| compound | symmetry | case | functional | defect formation energy [eV] |
|---|---|---|---|---|
| Li2SCl6 | P321 | neutral S vacancy defect (Vac_{S}), S-rich conditions | ML-r2SCAN+rVV10 | 3.06 |
| Li2Ni3F8 | C2/m | neutral Li vacancy defect (Vac_{Li}), Li-rich conditions | ML-r2SCAN | 5.57 |
| Al | Im-3m | neutral Al vacancy, Al-rich | ML-r2SCAN | 0.53 |
| LiHf3Al2VN8 | P21/m | neutral N vacancy defect (Va_{N}), N-rich conditions | ML-r2SCAN | 1.48 |
| CaCs | Pm-3m | neutral Ca vacancy defect (Vac_{Ca}), Ca-rich conditions | ML-r2SCAN | 0.56 |
| TeS(SH) | Pnma | neutral Te vacancy defect (Vac_{Te}), Te-rich conditions | ML-r2SCAN+U | 0.93 |
| Os2Al9 | P21/c | neutral Al vacancy, Al-rich | ML-r2SCAN | 1.89 |
| Mg3Zn7Sn3 | Pm | neutral Zn vacancy, Zn-rich | ML-r2SCAN | -0.27 |